Machine-learning estimates, not calculations

According to estimated HSE06, W on Zn's site next to interstitial Cr in zinc-blende ZnTe has a binding energy (attraction positive) for W_Zn(+1) + Cr_i(+1) → W_Zn–Cr_i(+2) of 0.17 eV.
At the ML-HSE06 level, N at an interstitial site adjacent to the S-on-O substitution in wurtzite ZnO shows a binding energy (positive if they attract) (Fermi level at the conduction band's bottom) of -0.07 eV.